A fitted model's guesses for real and hypothetical materials (not simulated directly):

We ran ML-r2SCAN+rVV10 with HSE06 band edges on Ia-3 In2O3(100) grown on Fm-3m SrF2(110) and found that its valence offset (film less substrate) is 2.49 eV. We ran ML-RPBE on the (10-11) surface plane of Nb2PtSe6 [P-3m1] and found that its adsorption energy of O by RPBE is 0.99 eV. When NbFePt6 [P4/mmm] is calculated with ML-r2SCAN meta-GGA, the plasma frequency is 2.52 eV. When MgFe2O4 [Fd-3m] is calculated with ML-r2SCAN meta-GGA, the mean lattice thermal conductivity with one isotope of each element at 300 K by the Boltzmann equation in r2SCAN is 19.8 W/(m K). When a Mo atom occupying a vanadium lattice site in Mg2V2O7 [P21/c] is calculated with ML-r2SCAN with HSE06 band edges (remark: further charges may be stable), the transition level above valence band (+1/0) is 3.67 eV. We ran ML-r2SCAN meta-GGA on Cr2In2C [P-3m1] and found that its energy of formation is 0.01 eV per atom. When Pm-3m BaSnO3(110) grown on Fd-3m ZnAl2S4(100) is calculated with ML-r2SCAN+rVV10 with HSE06 band edges, the valence offset (film less substrate) is -1.59 eV. When Fm-3m CaSe(100) grown on Pm-3m Ca3BiN(110) is calculated with ML-r2SCAN+rVV10 with HSE06 band edges, the valence offset (film less substrate) is -2.85 eV. We ran ML-r2SCAN+rVV10 on Al21Si15.8O63.2 glass (remark: a learned potential made the glass) and found that its formation energy is -3.07 eV/atom. When amorphous Ni45Co32Al23 is calculated with ML-r2SCAN meta-GGA (remark: a learned potential made the glass), the formation energy is -0.16 eV/atom. When Hf12FePd5Rh3 [P4/mmm] is calculated with ML-r2SCAN meta-GGA, the plasma frequency is 3.92 eV. When FeNi6Cu5 [Cmmm] is calculated with ML-r2SCAN meta-GGA, the energy of formation is 0.01 eV per atom. We ran ML-r2SCAN+rVV10 on Fr2HgPdCl6 [I4/mmm] and found that its shear modulus is 11.2 GPa. When SnMoO5 [Cc] is calculated with ML-HSE06 hybrid DFT, the predicted band gap is 3.35 eV. We ran ML-r2SCAN+rVV10 with HSE06 band edges on P-3m1 Ni2In3(0001)/F-43m ZnSe(110) (remark: this method failed a lab check) and found that its electron barrier is 1.01 eV. We ran ML-r2SCAN meta-GGA on the (100) surface plane of Ba2TiRhO6 [Fm-3m] and found that its surface energy is 1.13 J/m².